Estimates, from a fitted model

Columns: ML-estimated band gap energy [electronvolts]; ML-estimated highest phonon frequency [cm⁻¹]; ML-estimated bulk modulus B [GPa]; ML-estimated heat of formation [eV/atom]
GaBiTe = 0.57 224 29.8 -0.32
SrEuAg2P2 (P-3m1, No. 164) = 0.86 244 58 -0.86
Ga1.85Cu0.2S2.8 = 2.57 408 52 -0.91
BaAgAs2P = 0.80 328 51 -0.61
Ba3.88Sr0.12In6O13 = 2.84 636 113 -2.28
ordered Ba0.5Sr0.5S = 3.96 215 49.3 -2.41
AgCuHgGe0.75Sn0.25S4 (I-4) = 1.30 385 64 -0.34
Sr0.96Ca0.04GeO3 = 3.69 777 178 -2.62
SrLa2Zr3O10 = 5.08 759 155 -3.79
RbEuTe2O6 = 2.50 747 43.8 -1.96
Ca2Cu3(SeO)2 = 1.67 507 70 -1.50
LaGeBrO3 = 4.82 795 82 -2.71
Cs3LaSiI4Cl6 = 3.95 427 13.2 -1.88
Co(BrO3)2 = 3.73 926 23.9 -0.27
PbS2 (lead(IV) sulfide) = 1.08 471 56 -0.36
Cr0.75In0.25AgZr2S6 = 1.10 389 73 -1.29
Nb0.9As0.1Cu3Se4 (P-43m, No. 215) = 2.09 307 38.3 -0.54
FeH4NCl3 (P1, No. 1) = 3.41 2094 20.4 -0.80
P0.9As0.1 = 0.39 490 27.4 -0.04
KP2O5 = 7.05 1295 28.0 -2.45
Fe2Ga2O5 = 2.52 701 168 -1.90
Co0.5Zn0.5SiN2 = 3.23 942 202 -0.88
Be0.3Cu0.7O = 1.48 769 109 -1.42
Ga2SI2O11 = 4.46 1100 37.5 -1.26